Learned estimates of DFT results for possibly hypothetical materials

When the (111) surface of SeI2O6 (C2/c) (from the bulk band edges) is calculated with ML-r2SCAN+rVV10, the ionization potential is 6.86 eV.